Estimates, from a fitted model

Columns: ML-estimated fundamental band gap [eV]; ML-estimated melting point [K]; ML-estimated thermal conductivity [W/m·K]
MoTaRbO6 (Fd-3m): 3.23, 1578, 1.85
Si0.99Ge0.01O2 (Cc): 8.15, 1334, 5.9
FeTlHoSe3: 1.04, 1339, 1.09
BaAg2SnS3.94Se0.06: 1.79, 1181, 0.53
CuTiLi2S4: 1.85, 1117, 2.32
Ga4CdBaO8: 3.94, 1805, 3.12
RuBiV: 0.33, 1412, 7.4
HoLiCs2Cl6: 7.50, 1024, 0.73
Dy0.99Nd0.01CrO3: 3.23, 2691, 4.12
Ba5HgGa5.88Cr0.12Se15: 2.17, 1229, 0.60
Al0.85Ni0.15F3: 6.30, 1116, 6.1
Gd2Ge2S2O5 (I4/mmm): 3.52, 1591, 2.68
Cs2SnP2: 1.69, 930, 1.08
BiAgBaSe3: 0.98, 1139, 0.397
ZnK2GeSe4: 2.48, 1032, 0.99
AgPrBaS3: 2.45, 1534, 0.99